R-3m Y2C(0001) on F-43m ZnSe(110)
functional: ML-r2SCAN+rVV10 with HSE06 band edges
remark: this method failed a lab check
electron barrier: 0.25 eV

P63/mcm Hf5Al3N(10-10) on F-43m BeS(110)
functional: ML-r2SCAN+rVV10 with HSE06 band edges
remark: this method failed a lab check
electron barrier: 1.23 eV

Fm-3m Rh(111) on Pnma GeS(100)
functional: ML-r2SCAN+rVV10 with HSE06 band edges
remark: this method failed a lab check
electron barrier: 0.69 eV

SnO2(100) covered by SrAg5(10-10), fit 2
functional: ML-r2SCAN+rVV10 with HSE06 band edges
remark: this method failed a lab check
electron barrier: -0.51 eV

ScAlO3(100) covered by Cu(111)
functional: ML-r2SCAN+rVV10 with HSE06 band edges
remark: this method failed a lab check
electron barrier: 2.50 eV

Fm-3m Co2FeAl(100) on P63mc InN(10-10)
functional: ML-r2SCAN+rVV10 with HSE06 band edges
remark: this method failed a lab check
electron barrier: -0.71 eV

ZnPdF6(01-12) covered by monoclinic MoO2(10-1)
functional: ML-r2SCAN+rVV10 with HSE06 band edges
remark: this method failed a lab check
electron barrier: 0.78 eV

CuInS2(101) covered by Al(100)
functional: ML-r2SCAN+rVV10 with HSE06 band edges
remark: this method failed a lab check
electron barrier: 0.13 eV

monoclinic HfO2(10-1) covered by NbRu(101)
functional: ML-r2SCAN+rVV10 with HSE06 band edges
remark: this method failed a lab check
electron barrier: 1.61 eV

Fm-3m ScS(100) on R-3m BaTiF6(11-20)
functional: ML-r2SCAN+rVV10 with HSE06 band edges
remark: this method failed a lab check
electron barrier: 0.50 eV

CeO2(111) covered by YCo5(0001)
functional: ML-r2SCAN+rVV10 with HSE06 band edges
remark: this method failed a lab check
electron barrier: 0.77 eV

Bi2Te3(0001) covered by Na(110)
functional: ML-r2SCAN+rVV10 with HSE06 band edges
remark: this method failed a lab check
electron barrier: -0.98 eV